Surrogate-model predictions

The nearest-neighbour configuration of a single C interstitial and a single F interstitial in diamond (C) was studied in ML-estimated HSE06, where its neutral complex dissociation energy equals 3.95 eV.

Within ML-estimated HSE06, a complex of a Cu_Ga substitution and an extra, interstitial Li atom in beta-Ga2O3 (C2/m) is found to have a complex binding energy for total charge -1 of 1.52 eV.

Within ML-HSE06, the nearest-neighbour configuration of an extra Na atom between lattice sites and N occupying one C site in 3C-SiC is found to have a E_B (neutral) of -0.2 eV.

One Cu atom in place of a host Si atom in the first coordination shell of P substituting for Si in orthorhombic Si2N2O was studied in ML-estimated HSE06, where its Fermi-level-dependent binding energy at the valence band's top equals 0.55 eV.

One Sc atom in place of a host Mg atom adjacent to the K_i defect in rock-salt MgO was studied in estimated HSE06, where its binding energy (positive if they attract) (Sc_Mg(0) + K_i(+1) → Sc_Mg–K_i(+1)) equals 0.15 eV.

Within ML-estimated HSE06, the O_N-Sn_Al pair in wurtzite AlN is found to have a binding energy in the neutral charge state of 2.97 eV.

The In_Al-Si_Al complex in theta-Al2O3 was studied in estimated HSE06, where its binding energy evaluated at mid-gap equals 0.08 eV.

A complex of Ag at a Ce site and substitutional Si on the Ce sublattice in ceria (CeO2) (Fm-3m) was studied in ML-predicted HSE06, where its pair binding energy (Ag_Ce(-1) + Si_Ce(0) → Ag_Ce–Si_Ce(-1)) equals 0.78 eV.

Within ML-predicted HSE06, the C_Si-Mn_i complex in β-Si3N4 (P63/m) is found to have a binding energy when E_F lies at the conduction band's bottom of 2.19 eV.

As at a site normally held by Hf next to a single Mn atom replacing Hf in polar orthorhombic HfO2 was studied in ML-HSE06, where its defect-pair binding energy for As_Hf(-1) + Mn_Hf(-3) → As_Hf–Mn_Hf(-4) equals 0.03 eV.

Within ML-predicted HSE06, W in place of one Zr atom beside Re on the Zr site in Hf0.5Zr0.5O2 in hafnia's polar orthorhombic form, with Hf and Zr in alternate (001) planes is found to have a binding energy (positive if they attract) (Re_Zr(+1) + W_Zr(+1) → Re_Zr–W_Zr(+2)) of 0.06 eV.

Within ML-predicted HSE06, one B atom in place of a host Zn atom and C on the O sublattice side by side in wurtzite ZnO is found to have a binding energy (attraction positive) for B_Zn(+1) + C_O(+4) → B_Zn–C_O(+5) of 0.36 eV.

Ta occupying one Ga site directly beside one F atom in place of a host N atom in wurtzite GaN (P63mc) was studied in ML-estimated HSE06, where its binding energy for F_N(0) + Ta_Ga(+1) → F_N–Ta_Ga(+1) equals 0.82 eV.

Within surrogate HSE06, the nearest-neighbour configuration of the Si_Ca substitutional defect and O substituting for F in cubic CaF2 is found to have a binding energy (positive if they attract) (between neutral defects) of 3.2 eV.

Within ML-predicted HSE06, an Y atom occupying a Mo site beside C in place of one Mo atom in bulk 2H-MoS2 is found to have a binding energy evaluated at the valence band's top of 1.13 eV.

Si replacing an As atom next to interstitial Cl in zinc-blende GaAs was studied in estimated HSE06, where its binding energy (positive if they attract) (between neutral defects) equals 1.56 eV.

Within estimated HSE06, La on W's site next to interstitial Cu in 2H-WSe2 (P63/mmc) is found to have a binding energy (positive if they attract) (La_W(-2) + Cu_i(+1) → La_W–Cu_i(-1)) of 0.96 eV.

Within ML-estimated HSE06, the As_O-Zn_Si complex in alpha-quartz SiO2 (P3221) is found to have a neutral-state association energy of 5.17 eV.

Within surrogate HSE06, As on Ge's site next to Ga on Si's site in SiGe, ordered as zinc blende (the real alloy is random) is found to have a charge-conserving binding energy for As_Ge(+1) + Ga_Si(-1) → As_Ge–Ga_Si(0) of 0.63 eV.

Sn on Ge's site next to interstitial K in germanium was studied in ML-estimated HSE06, where its neutral complex dissociation energy equals 0.06 eV.

The Mg_Al-N_As pair in zinc-blende AlAs (F-43m) was studied in surrogate HSE06, where its pair binding energy at total charge -1 equals 0.71 eV.

A complex of Ge replacing an In atom and Se on the P site in zinc-blende InP was studied in ML-HSE06, where its pair binding energy (Ge_In(+1) + Se_P(+1) → Ge_In–Se_P(+2)) equals -0.52 eV.

I in place of one O atom next to P on the Si site in zircon-type HfSiO4 was studied in ML-HSE06, where its stabilization energy of the pair in I_O(-1) + P_Si(-1) → I_O–P_Si(-2) equals 1.72 eV.

An extra, interstitial Mn atom beside Pt substituting for Si in silicon was studied in ML-estimated HSE06, where its binding energy (positive if they attract) (Fermi level at the valence band's top) equals 0.46 eV.

N on O's site next to W on Zr's site in monoclinic ZrO2 (P21/c) was studied in surrogate HSE06, where its binding energy (attraction positive) for N_O(-1) + W_Zr(0) → N_O–W_Zr(-1) equals 0.2 eV.

Within ML-predicted HSE06, the 1NN complex of the I_P substitutional defect with the Co_i defect in zinc-blende GaP is found to have a binding energy with the Fermi level at mid-gap of -0.7 eV.

Within ML-estimated HSE06, the first-neighbour pair formed by a vacancy left by a missing Zn atom and the In_Zn substitutional defect in zinc-blende ZnSe is found to have a E_B (neutral) of 2.39 eV.

Within surrogate HSE06, the N_S-Be_i complex in cubic ZnS is found to have a neutral binding energy of 3.47 eV.

Within estimated HSE06, interstitial Ni beside a Sn_Cu substitution in cuprite Cu2O is found to have an energy lowering upon pairing, Sn_Cu(-1) + Ni_i(0) → Sn_Cu–Ni_i(-1) of 0.4 eV.

The 1NN complex of the Co_i defect with substitutional Sb on the In site in bixbyite In2O3 was studied in estimated HSE06, where its fixed-charge binding energy (q = +4) equals -1.53 eV.